amorphous aluminum-antimony-tellurium-selenium (26 at.% Al, 6 at.% Sb, 33 at.% Te and 35 at.% Se) was studied in ML-r²SCAN+rVV10 (remark: a learned potential made the glass), where its mass density equals 4.7 g cm⁻³.
Within ML-r²SCAN+rVV10, monoclinic Bi24 Mn1 Nb1 Se42 (space group C2/m, no. 12) is found to have a formation energy per atom of -0.4 eV/atom.
A sulfur vacancy ($\mathrm{V_{S}}$) in monoclinic Mn1 S2 Sc2 Se2 (space group Cm, no. 8) was studied in ML-DD-RSH-CAM (remark: further charges may be stable), where its acceptor ionization energy (0/-1) equals 2.1 eV.
amorphous Al65La18Hf13Nb4 oxide was studied in ML-r²SCAN with HSE06's shift (remark: a learned potential made the glass; this method failed a lab check), where its predicted optical band gap (Tauc) equals 5.0 eV.
TbNbRu2 (space group P4/mmm) was studied in ML-r2SCAN, where its bulk modulus B equals 172 GPa.
single-layer PtSe$_2$ contacted by Cd (0001) was studied in ML-r²SCAN+rVV10, where its unrelaxed separation energy per unit area equals 0.6 J/m2.
hexagonal Ga4 Hf3 (space group P6$_3$/m, no. 176) was studied in ML-r2SCAN, where its unscreened plasma frequency equals 3.1 eV.
Within ML-HSE06+SOC, the In$_x$Ga$_{1-x}$As (x = 0.5625)/In$_{0.0625}$Al$_{0.9375}$As$_{0.0625}$P$_{0.9375}$ heterojunction on a (001) GaAs substrate (remark: this method failed a lab check) is found to have a conduction band step from In$_{0.5625}$Ga$_{0.4375}$As to In$_{0.0625}$Al$_{0.9375}$As$_{0.0625}$P$_{0.9375}$ of 0.2 eV.